Estimates for ideal, clean interfaces

β-silicon nitride-type Si$_3$N$_4$(10$\bar{1}$0)–Bi(0001) interface by surrogate r2SCAN+rVV10 (remark: this method failed its lab check) → work of interfacial separation per unit area 0.7 J/m2
Pm-3m Sc3InN(110) on P42/mnm SnO2(110) by surrogate r2SCAN+rVV10 (remark: this method failed a lab check: work of separation) → interface separation energy 2.8 J/m2
SrZnO$_2$(001) on NiFe$_2$O$_4$(100) [spinel (110)] by surrogate r2SCAN+rVV10 → interface separation energy 1.9 J/m2
CuAu(001) on ThGe(100) by surrogate r2SCAN+rVV10 → interface separation energy 2.7 J/m2
Pnma SrIn2O4(100) on P63mc GaN(0001)B by surrogate r2SCAN+rVV10 → interface separation energy 2.9 J/m2
Au(111) on Ca$_4$As$_2$O(101) by surrogate r2SCAN+rVV10 (remark: this method failed a lab check: work of separation) → interface separation energy 1.4 J/m2
La$_2$SiO$_5$($\bar{1}$01)–TiN(001) interface by surrogate r2SCAN+rVV10 (remark: this method failed a lab check: a work of adhesion's change between two substrates) → work of interfacial separation per unit area 1 J/m2
Im-3m Nb(111) on I4/mcm Mo2B(001) by surrogate r2SCAN+rVV10 → interface separation energy 4.7 J/m2
P-6m2 WC(11-20) on Fd-3m YNi2(110) by surrogate r2SCAN+rVV10 → interface separation energy 4.4 J/m2
Pm-3m LaPd3(111) on Pmn21 Cu2MgSiS4(110) by surrogate r2SCAN+rVV10 (remark: this method failed a lab check: work of separation) → interface separation energy 1.3 J/m2
YPt$_3$(110) on CaO(100) by surrogate r2SCAN+rVV10 (remark: this method failed a lab check: work of separation) → interface separation energy 1.4 J/m2
Ir$_3$Si(110) on Ta$_2$GaC(0001) by surrogate r2SCAN+rVV10 → interface separation energy 6.8 J/m2